Predictions of a model fitted to DFT (not calculations):

AgAl$_8$Li$_3$P$_4$O$_{24}$ [#148] by ML-r2SCAN meta-GGA (remark: without LO-TO splitting) -> maximum zone-center phonon frequency (no LO-TO splitting) 1088 cm^-1
GaHfGe [#62] by ML-r2SCAN meta-GGA (remark: without LO-TO splitting) -> maximum zone-center phonon frequency (no LO-TO splitting) 239 cm^-1
Li2Mg2AsP [P3m1] by ML-r2SCAN meta-GGA (remark: without LO-TO splitting) -> maximum zone-center phonon frequency (no LO-TO splitting) 396 cm^-1
Ba2SnGeS2O12 [Pc] by ML-r2SCAN meta-GGA (remark: without LO-TO splitting) -> maximum zone-center phonon frequency (no LO-TO splitting) 1125 cm^-1
TaGeSe$_3$ [#148] by ML-r2SCAN+rVV10 (remark: without LO-TO splitting) -> maximum zone-center phonon frequency (no LO-TO splitting) 309 cm^-1
YLi$_5$S$_4$ [#71] by ML-r2SCAN+rVV10 (remark: without LO-TO splitting) -> maximum zone-center phonon frequency (no LO-TO splitting) 442 cm^-1
Hg$_3$NdLa$_6$AsO$_{16}$ [#1] by ML-r2SCAN meta-GGA (remark: without LO-TO splitting) -> maximum zone-center phonon frequency (no LO-TO splitting) 659 cm^-1
CsYCdS3 [Cmcm] by ML-r2SCAN+rVV10 (remark: without LO-TO splitting) -> maximum zone-center phonon frequency (no LO-TO splitting) 322 cm^-1